# Estimates from a network trained on simulations (not first-principles results)

ML-DFT-r2SCAN gives Pt3Ag2CdH2 (P4/mmm) a heat of formation of -0.11 eV per atom.
ML-DFT-r2SCAN gives TmV31C31H (No. 12) a heat of formation of -0.52 eV per atom.
ML-DFT-r2SCAN predicts that intermetallic BaLa2Al3Pt3 (No. 25) has a heat of formation of -0.99 eV per atom.
ML-DFT-r2SCAN predicts that intermetallic Sr5La6 (No. 71) has a heat of formation of 0.09 eV per atom.
ML-r2SCAN+rVV10 predicts that Ru4CuLa4Ba2O6 (No. 201) has a heat of formation of -2.01 eV per atom.
ML-DFT-r2SCAN gives NbThLi2Ge2B3 (No. 164) a heat of formation of -0.52 eV per atom.
ML-r2SCAN+rVV10 predicts that Tl3PuGdAcTe6 (No. 12) has a heat of formation of -1.18 eV per atom.
ML-DFT-r2SCAN gives La2TiZnSb2O2 (P-4m2) a heat of formation of -2.03 eV per atom.
ML-DFT-r2SCAN predicts that intermetallic La5AgPb3 (No. 193) has a heat of formation of -0.67 eV per atom.
ML-DFT-PBEsol predicts that La6Ag3N2 (I4/mmm) has a heat of formation of -0.63 eV per atom.
ML-r2SCAN+D4 gives La3GeTe2 (No. 70) a heat of formation of -1.67 eV per atom.
ML-r2SCAN+rVV10 gives Cu3Sr6Ba3SiO14 (No. 11) a heat of formation of -2.65 eV per atom.
ML-DFT-r2SCAN gives intermetallic CaNi2Rh3 (No. 191) a heat of formation of -0.16 eV per atom.
ML-r2SCAN+rVV10 gives ZrKS2F (No. 11) a heat of formation of -2.39 eV per atom.
ML-DFT-r2SCAN predicts that Ba3Zn9In2 (Immm) has a heat of formation of -0.22 eV per atom.
ML-DFT-r2SCAN gives SrIr2O5 (strontium iridium oxide) (No. 63) a heat of formation of -1.39 eV per atom.